{"formula": "As2 Ga3 Li1 Se2", "sg": "C2/c", "xc": "ML-r²SCAN+rVV10", "K0 [GPa]": 53}
{"formula": "Ge1 In2 Mg9", "sg": "P4/mmm", "xc": "ML-r2SCAN", "K0 [GPa]": 46}